{"formula": "Zr5Mn2Al5Co3Cu", "sg": "P2/m, no. 10", "xc": "ML-DFT-r2SCAN", "unscreened plasma energy of free electrons [eV]": 2.24}